Estimated by a model fitted to DFT

| Formula | Theory | Remark | Interface separation energy [J/m^2] |
|---|---|---|---|
| CsCl-type TmTl(100) on cubic Xe(111) | ML-predicted r2SCAN+rVV10 | this method failed a lab check: work of separation | 0.51 |
| cubic KBr(110) on rhombohedral RbLaO2(10-14) | ML-predicted r2SCAN+rVV10 | - | 0.35 |
| bcc Li(110) on hexagonal AlN(10-10) | ML-predicted r2SCAN+rVV10 | this method failed a lab check: work of separation | 1.57 |
| trigonal TiSe2(0001) on tetragonal Ag2BaGeS4(110) | ML-predicted r2SCAN+rVV10 | this method failed a lab check: work of separation | 0.45 |